Estimated by a model fitted to DFT

Within ML-predicted r2SCAN+rVV10, tetragonal MgH2(110) with a cubic HfO2(110) overlayer is found to have a work per unit area to separate the interface into two free surfaces of 1.24 J/m2. rhombohedral Bi2Te3(0001) with a tetragonal Ca4P2O(001) overlayer was studied in ML-predicted r2SCAN+rVV10, where its work per unit area to separate the interface into two free surfaces equals 0.45 J/m2. tetragonal AgIn5Se8(001) with a cubic Ti2C(100) overlayer was studied in ML-predicted r2SCAN+rVV10 (remark: this method failed a lab check: work of separation), where its work per unit area to separate the interface into two free surfaces equals 2.35 J/m2. Within ML-predicted r2SCAN+rVV10, P4/nmm BaHfN2(001) on R-3m AgInO2(01-12) is found to have a work per unit area to separate the interface into two free surfaces of 1 J/m2. Within ML-predicted r2SCAN+rVV10, hexagonal Hf5Ge3(0001) with a hexagonal Lu(0001) overlayer is found to have a work per unit area to separate the interface into two free surfaces of 2.91 J/m2. Within ML-predicted r2SCAN+rVV10, cubic Cu(100) with an orthorhombic TiGe2(111) overlayer is found to have a work per unit area to separate the interface into two free surfaces of 2.69 J/m2. rhombohedral Sb2Te3(0001) with a rhombohedral RbYS2(11-20) overlayer was studied in ML-predicted r2SCAN+rVV10, where its work per unit area to separate the interface into two free surfaces equals 0.33 J/m2. Pm-3m TbMg(100) on I-42m Cu2ZnGeSe4(001) was studied in ML-predicted r2SCAN+rVV10 (remark: this method failed a lab check: work of separation), where its work per unit area to separate the interface into two free surfaces equals 2.94 J/m2. Within ML-predicted r2SCAN+rVV10, rhombohedral NiCl2(0001) with a tetragonal GeO2(110) overlayer is found to have a work per unit area to separate the interface into two free surfaces of 0.25 J/m2. Within ML-predicted r2SCAN+rVV10, hexagonal GaS(0001) with a tetragonal FePt(101) overlayer (remark: this method failed a lab check: work of separation) is found to have a work per unit area to separate the interface into two free surfaces of 0.72 J/m2. Within ML-predicted r2SCAN+rVV10, Pm-3m TbMg(100) on P6/mmm ScB2(11-20) is found to have a work per unit area to separate the interface into two free surfaces of 3.08 J/m2. Within ML-predicted r2SCAN+rVV10, orthorhombic KAuO2(001) with a rhombohedral BaTiF6(11-20) overlayer is found to have a work per unit area to separate the interface into two free surfaces of 0.31 J/m2. tetragonal Nb4N5(001) with a cubic Mo3Al2C(100) overlayer was studied in ML-predicted r2SCAN+rVV10, where its work per unit area to separate the interface into two free surfaces equals 3.56 J/m2. Within ML-predicted r2SCAN+rVV10, cubic TiRu(100) with a hexagonal Pd2Ge(10-10) overlayer is found to have a work per unit area to separate the interface into two free surfaces of 4.24 J/m2. rhombohedral NaScO2(10-14) with a cubic KBr(100) overlayer was studied in ML-predicted r2SCAN+rVV10, where its work per unit area to separate the interface into two free surfaces equals 0.31 J/m2. Within ML-predicted r2SCAN+rVV10, hexagonal ScB2(11-20) with a cubic LuMg(110) overlayer is found to have a work per unit area to separate the interface into two free surfaces of 3.99 J/m2. Within ML-predicted r2SCAN+rVV10, cubic K2SiF6(110) with a cubic ZnS(100) overlayer is found to have a work per unit area to separate the interface into two free surfaces of 0.32 J/m2. hexagonal K3Sb(0001) with a rhombohedral Ba3V2O8(0001) overlayer was studied in ML-predicted r2SCAN+rVV10, where its work per unit area to separate the interface into two free surfaces equals 0.93 J/m2. Within ML-predicted r2SCAN+rVV10, monoclinic As2S3(010) with a trigonal CaMg2As2(0001) overlayer is found to have a work per unit area to separate the interface into two free surfaces of 0.46 J/m2. cubic TmIn3(110) with a hexagonal Pt2Ge(11-21) overlayer was studied in ML-predicted r2SCAN+rVV10, where its work per unit area to separate the interface into two free surfaces equals 2.74 J/m2. Within ML-predicted r2SCAN+rVV10, Pm-3m ScPt(111) on P-3m1 MgBr2(0001) (remark: this method failed a lab check: work of separation) is found to have a work per unit area to separate the interface into two free surfaces of 0.51 J/m2. Within ML-predicted r2SCAN+rVV10, tetragonal MgF2(101) with a tetragonal BaMoO4(101) overlayer is found to have a work per unit area to separate the interface into two free surfaces of 0.65 J/m2. Within ML-predicted r2SCAN+rVV10, tetragonal TmOI(001) with a cubic NaBr(100) overlayer is found to have a work per unit area to separate the interface into two free surfaces of 0.17 J/m2. rhombohedral LiTaO3(11-20) with a cubic LuRh2(100) overlayer was studied in ML-predicted r2SCAN+rVV10 (remark: this method failed a lab check: work of separation), where its work per unit area to separate the interface into two free surfaces equals 1.9 J/m2.